Machine-learning estimates, not calculations

Q: What does estimated r2SCAN+rVV10 give for B27-TiB(001) grown on marcasite-type CuSe2(101)?
A: The work of separation is 3.9 J/m².